Estimated by a model fitted to DFT

## orthorhombic SrNbO₃(010)/orthorhombic ZrPtGe(100) junction
ML-predicted r²SCAN+rVV10 results
work of separation: 3.1 J/m2

## cubic LiF(100)/tetragonal Cu₂CdSiTe₄(001) junction
ML-predicted r²SCAN+rVV10 results
work of separation: 0.3 J/m2

## monoclinic Ni₃Sn₄(001)/hexagonal Pt₂Si₃(10-10) junction
ML-predicted r²SCAN+rVV10 results
work of separation: 2 J/m2

## Co(0001) on MoN(0001) (δ-MoN structure)
ML-predicted r²SCAN+rVV10 results
remark: this method has passed no lab check, and failed one on pairs that react
work of separation: 3.6 J/m2

## Cd(0001) on SrO-terminated SrTiO₃(001)
ML-predicted r²SCAN+rVV10 results
remark: this method failed a lab check: a work of adhesion's change between two substrates
work of separation: 0.6 J/m2

## rhombohedral RbSmS₂(11-20)/rhombohedral BaTiF₆(01-12) junction
ML-predicted r²SCAN+rVV10 results
work of separation: 0.6 J/m2

## tetragonal BaTiO₃(210)/tetragonal CdSnAs₂(110) junction
ML-predicted r²SCAN+rVV10 results
work of separation: 0.8 J/m2

## Pnna SnWO4(010) on I-42d AgAlTe2(110)
ML-predicted r²SCAN+rVV10 results
work of separation: 0.2 J/m2

## orthorhombic Pd₂B(101)/cubic Rb₂Se(111) junction
ML-predicted r²SCAN+rVV10 results
remark: this method failed a lab check: work of separation
work of separation: 0.8 J/m2

## cubic LuIr₂(100)/cubic CoSi₂(110) junction
ML-predicted r²SCAN+rVV10 results
work of separation: 3.9 J/m2

## Fm-3m YH2(110) on Fm-3m LaMg3(110)
ML-predicted r²SCAN+rVV10 results
work of separation: 1.6 J/m2

## cubic BaTe(100)/SiO₂(100) [I-42d] junction
ML-predicted r²SCAN+rVV10 results
work of separation: 1.4 J/m2

## cubic GaSb(110)/cubic LiAlSi(110) junction
ML-predicted r²SCAN+rVV10 results
work of separation: 1.7 J/m2

## Os(0001) on PtSi(210)
ML-predicted r²SCAN+rVV10 results
remark: this method has passed no lab check, and failed one on pairs that react
work of separation: 3.7 J/m2

## Pm-3m LaPd3(111) on Fm-3m PtSn2(111)
ML-predicted r²SCAN+rVV10 results
work of separation: 1.9 J/m2

## P4/mmm NbIr(110) on P63/mmc WS2(0001)
ML-predicted r²SCAN+rVV10 results
remark: this method failed a lab check: work of separation
work of separation: 1.6 J/m2

## I41/amd MoB(001) on P63/mmc K3Bi(10-11)
ML-predicted r²SCAN+rVV10 results
remark: this method failed a lab check: work of separation
work of separation: 0.9 J/m2

## hexagonal Hf(10-10)/orthorhombic Ag₂BaSnS₄(100) junction
ML-predicted r²SCAN+rVV10 results
remark: this method failed a lab check: work of separation
work of separation: 2.7 J/m2

## orthorhombic Cu₃Al(100)/hexagonal Na₃Sb(10-10) junction
ML-predicted r²SCAN+rVV10 results
remark: this method failed a lab check: work of separation
work of separation: 0.8 J/m2

## cubic Ta₃Al₂C(110)/cubic MgTe₂(110) junction
ML-predicted r²SCAN+rVV10 results
remark: this method failed a lab check: work of separation
work of separation: 2.3 J/m2

## tetragonal TaMoN(001)/cubic TaIr₃(100) junction
ML-predicted r²SCAN+rVV10 results
work of separation: 3.1 J/m2

## trigonal HfSe₂(0001)/tetragonal SrTiN₂(001) junction
ML-predicted r²SCAN+rVV10 results
work of separation: 0.6 J/m2

## Pd(111) on ZnF₂(110)
ML-predicted r²SCAN+rVV10 results
remark: this method failed a lab check: a work of adhesion's change between two substrates
work of separation: 0.8 J/m2

## Pm-3m ScPt(110) on Pnnm Pd2B(110)
ML-predicted r²SCAN+rVV10 results
work of separation: 2.6 J/m2